Machine-learning estimates, not calculations

We ran surrogate r2SCAN+rVV10 on cubic YMg (111) grown on monoclinic MoO₂ (010) and found that its interface separation energy is 3.83 J/m^2.
We ran surrogate r2SCAN+rVV10 on hexagonal TiB₂ (101̄2) grown on trigonal SrZn₂As₂ (0001) (remark: this method failed a lab check: work of separation) and found that its interface separation energy is 2.04 J/m^2.
We ran surrogate r2SCAN+rVV10 on cubic DyH₂ (110) grown on cubic Lu₂O₃ (110) (remark: this method failed a lab check: work of separation) and found that its interface separation energy is 1.79 J/m^2.
When rhombohedral InSe (0001) grown on tetragonal ZrO₂ (001) is calculated with surrogate r2SCAN+rVV10, the interface separation energy is 0.33 J/m^2.
We ran surrogate r2SCAN+rVV10 on cubic AlAs (100) grown on rhombohedral CuAlO₂ (011̄2) and found that its interface separation energy is 1.12 J/m^2.
We ran surrogate r2SCAN+rVV10 on hexagonal Ru (0001) grown on cubic Nb (100) and found that its interface separation energy is 5.05 J/m^2.
We ran surrogate r2SCAN+rVV10 on tetragonal W₅Si₃ (100) grown on hexagonal ThNi₂ (0001) and found that its interface separation energy is 4.39 J/m^2.
When monoclinic NbAs₂ (201̄) grown on cubic Ag (110) is calculated with surrogate r2SCAN+rVV10, the interface separation energy is 1.77 J/m^2.
We ran surrogate r2SCAN+rVV10 on tetragonal TiH₂ (101) grown on orthorhombic BaZnOS (110) (remark: this method failed a lab check: work of separation) and found that its interface separation energy is 1.42 J/m^2.
When I4/mmm In(001) on Fd-3m ZrW2(110) is calculated with surrogate r2SCAN+rVV10, the interface separation energy is 3.24 J/m^2.
When P-421c Pd4S(100) on F-43m BN(110) is calculated with surrogate r2SCAN+rVV10 (remark: this method failed a lab check: work of separation), the interface separation energy is 1.55 J/m^2.
When orthorhombic IrGe (101) grown on tetragonal MgH₂ (110) is calculated with surrogate r2SCAN+rVV10 (remark: this method failed a lab check: work of separation), the interface separation energy is 1.4 J/m^2.